Predictions of a model fitted to DFT for known or invented materials (not simulated directly):

According to ML-r²SCAN, a (100)-oriented orthorhombic CaGeN₂ surface (space group Pna2₁) has a mean of the two principal surface stresses (tension positive) of 0.40 N/m.

According to ML-r²SCAN, Cu3GeTe3S (space group I-43m) has an ε″ (interband, 0.5 eV) of 18.9.

At the ML-r2SCAN shifted to the HSE06 gap level, monoclinic Ca₁₀(SbO₄)₆S (space group C2/c) shows an ideal PCE at 0.5 μm absorber thickness (direct transitions only) of 1.6 %.

At the ML-r2SCAN+rVV10 level, hexagonal SrTm₂TeS₃ (space group P6₃/mmc) (calculated at 300 K) shows a phonon thermal diffusivity of 2.76 mm²/s.

At the ML-r2SCAN+rVV10 shifted to the HSE06 gap level, monoclinic Se₁₄H₄Cl₂O₈Pb₂ (space group C2/c) shows an absorption coefficient at 589 nm from direct transitions of 0.1 per μm.

According to ML-r2SCAN+U, Ca3Fe2Zr3O12 (space group Ia-3d) has a molecular-field ordering temperature of 19.3 K.

At the ML-r2SCAN+rVV10 level, orthorhombic Ag₃Pd₄Bi₄ (space group Immm) shows an ε″ (interband, 0.5 eV) of 83.

At the ML-r2SCAN+rVV10 level, orthorhombic baria (BaO) (space group Pmn2₁) shows a vibrational free energy at 200 K of 7.3 meV/atom.

At the ML-r²SCAN level, monoclinic Ca₆Au₃Ge₅ (space group Cm) shows a R at λ = 550 nm of 45.9 %.

According to ML-r2SCAN+rVV10, Sb4Sc3Te (space group I4/mmm) has a longitudinal wave velocity of 4.29 km s⁻¹.

At the ML-r2SCAN+rVV10 shifted to the HSE06 gap level, tetragonal Rb₆Mg₄BiBr₁₇ (space group I4/mmm) shows a threshold energy for direct absorption of 1 per micrometer of 4.01 eV.

According to ML-r²SCAN, monoclinic La₃Rh₂Ga₄ (space group C2/m) has an elastic constant C66 of 29.4 GPa.

At the ML-r²SCAN level, tetragonal La₂Rh₂OS₄I (space group P4̄m2) shows a spectral position of the reflectivity minimum of 533 nm.

According to ML-r²SCAN, orthorhombic SrMn₂Fe₂Co₂₉As₂ (space group Cmcm) has an energy of formation including the spin-orbit interaction of -0.02 eV/atom.

According to ML-r²SCAN, orthorhombic Mo₄AgRh (space group Cmmm) has an elastic constant C44 of 101.3 GPa.

According to ML-r²SCAN, Al3Zn4Ga2Au3 (space group P-421m) has an α_s (opaque sample) of 24.7 %.

According to ML-r²SCAN, monoclinic Y₉Ge₁₂Pd₁₃Pt₂ (space group C2) has an ε″ (interband, 0.75 eV) of 34.6.

According to ML-r2SCAN and r2SCAN+rVV10, orthorhombic Be₃SeTe₂ (space group Fdd2) has a birefringence of 0.010.

At the ML-r²SCAN level, monoclinic Sc₈InIr₂ (space group C2/m) shows an atomisation energy per atom including spin-orbit effects of 4.84 eV/atom.

According to ML-r2SCAN+rVV10, orthorhombic platinous sulfide (PtS) (space group Fddd) has a hole DOS mass m_dh of 2.05 m₀.

At the ML-r²SCAN level, Ni8P (space group I4/mmm) shows a Q_LSP (−ε′/ε″) at 633 nm of 0.53.

At the ML-r2SCAN+rVV10 level, the (100) surface of C12H16N4O6S (space group P21) (from the bulk band edges) shows a conduction band minimum below the vacuum level of 2.26 eV.

At the ML-r²SCAN level, rhombohedral Y₃RhO₆ (space group R3̄) shows a Poisson's ratio of 0.341.

According to ML-r2SCAN shifted to the HSE06 gap, monoclinic lanthanum orthotellurate (La₂TeO₆) (space group P2₁/c) has an ideal PCE at 0.5 μm absorber thickness (direct transitions only) of 0.1 %.